Within ML-r2SCAN meta-GGA, Ca2Au6ZnSi (R-3m) is found to have a plasma frequency of 4.86 eV.
Within ML-r2SCAN meta-GGA, the (001) surface of Gd2TiO5 (Pnma) (from the bulk band edges) is found to have an ionisation energy of 5.68 eV.